Estimated by a model fitted to DFT

| Compound | Method | Work of separation [J/m²] |
|---|---|---|
| I222 Ag2BaSnS4(010) on P-31m CaSb2O6(10-11) | ML-r2SCAN+rVV10 | 0.57 |